# Learned estimates of DFT results

| compound | space group | system | functional | result |
|---|---|---|---|---|
| Cr4Sc2Se6S3 | Immm, #71 | evaluated at temperature T = 300 K | ML-r2SCAN+rVV10 | isotopically pure lattice thermal conductivity 7 W/(m K) |
| YSi–AlN(000-1) interface | - | - | ML-r²SCAN | interface energy 1.8 J/m² |
| InScMnTe3 | P21/m, #11 | - | ML-r2SCAN+rVV10 | shear modulus 14 GPa |
| Be2NiRuB4 | R3 | - | ML-r²SCAN | predicted band gap 0.0 eV |